Please note that all values here are machine-learned estimates of the indicated method's results, not actual calculations or measurements. Some random noise has been added.

In the case of a single Nb interstitial bound to a dopant-vacancy complex of composition Ge3V in Si (Fd-3m) (remark: all defects neutral), the stepwise interstitial binding energy from surrogate HSE06 is 2.88 eV.
Based on surrogate HSE06, the association energy (energy released on pairing, with all species neutral) for one C atom in an interstitial position with C at a site normally held by P as its nearest neighbour in InP is estimated at about 3.3 eV.
In surrogate HSE06, the defect-pair binding energy (all species neutral, positive for attraction) associated with a complex of one Ti atom in place of a host Mg atom and an interstitial vanadium atom at nearest-neighbour separation in rock-salt MgO is 4.37 eV.
If surrogate r2SCAN is used for a single Fe interstitial located at the Si(111)/Mg boundary (remark: an idealized interface), the resulting bulk-to-interface transfer energy (dopant energy at the best interface site minus that in the semiconductor) is about -1.1 eV.
The surrogate r2SCAN number for the segregation energy per atom (most stable interface position minus a position inside the semiconductor) of a substitutional Te atom located at the Ge(001)/Yb3Si5 boundary (remark: an idealized interface) is -2.78 eV.
Evaluating the best-site segregation energy (interface minus semiconductor interior) for a single B atom replacing Ge placed at the Ni3Si (Cu3Au type)-on-Ge(001) interface (remark: an idealized interface) with surrogate r2SCAN gives -1.2 eV.
